Crystal & Symmetry & Method & Result \\
\hline
Hf7IrS16 & Immm & ML-r²SCAN & vibrational free energy (50 K) 38.8 meV/atom \\
Zr2TiTlV2HF18 & P1 & ML-r²SCAN & hole polaron binding 376 meV \\
trigonal Te$_{2}$TaIn & P$\bar{3}$m1 & ML-r²SCAN & resistivity times mean free path 24.4 ×10⁻¹⁶ Ω m² \\
monoclinic Na$_{2}$ScSbO$_{4}$ & P2/m & ML-r²SCAN + SOC & conduction spin splitting 0.0 meV \\
RaRuO3 & R-3m & ML-PBEsol+U & highest polar longitudinal frequency 670 cm-1 \\
monoclinic Cs$_{6}$Fe$_{2}$O$_{5}$ & C2/m & ML-r²SCAN & Curie Weiss temperature -328 K \\
orthorhombic Sr$_{3}$CoPt$_{3}$Rh$_{2}$ & Pnma & ML-r²SCAN & elastic constant (C12) 72 GPa \\
tetragonal VIr$_{3}$Al$_{2}$ & P4/mmm & ML-r²SCAN & permittivity at 633 nm (ε1) 7.3 \\